Surrogate-model predictions

At the surrogate r²SCAN+rVV10 level, the MoC(10-10)/Ag₂SO₄(011) interface (remark: this method failed a lab check: work of separation) shows an interfacial work of separation of 1.44 J m⁻².

At the surrogate r²SCAN+rVV10 level, the AuSn(10-11)/YPd₃(100) interface shows an interfacial work of separation of 2.79 J m⁻².

At the surrogate r²SCAN+rVV10 level, P4/mmm K2PdCl4(100) on Ibam Ba2ZnBi2(011) shows an interfacial work of separation of 0.49 J m⁻².

According to surrogate r²SCAN+rVV10, the TaSb₂(20-1)/PdCoO₂(01-15) interface has an interfacial work of separation of 2.37 J m⁻².

At the surrogate r²SCAN+rVV10 level, Li(110) bonded to Ni₂Si(210) (Co2Si structure) (remark: this method has passed no lab check, and failed one on pairs that react) shows an interfacial work of separation of 2.35 J m⁻².

At the surrogate r²SCAN+rVV10 level, Pnma PbBi2S4(001) on F-43m CdS(110) shows an interfacial work of separation of 0.47 J m⁻².

At the surrogate r²SCAN+rVV10 level, the Pd(111)/MgCl₂(0001) interface (remark: this method failed a lab check: work of separation) shows an interfacial work of separation of 0.41 J m⁻².

At the surrogate r²SCAN+rVV10 level, the MgTi₂O₅(110)/Sr₃SiO(010) interface shows an interfacial work of separation of 1.48 J m⁻².

At the surrogate r²SCAN+rVV10 level, the TaP(101)/Hf₅Si₃(10-11) interface shows an interfacial work of separation of 3.23 J m⁻².

At the surrogate r²SCAN+rVV10 level, the Ar(111)/In₂Ge₂O₇(010) interface shows an interfacial work of separation of 0.17 J m⁻².

According to surrogate r²SCAN+rVV10, Fm-3m CsH(110) on F-43m ScAuSn(110) has an interfacial work of separation of 1.23 J m⁻².

According to surrogate r²SCAN+rVV10, the CdO(100)/RbH(100) interface has an interfacial work of separation of 0.49 J m⁻².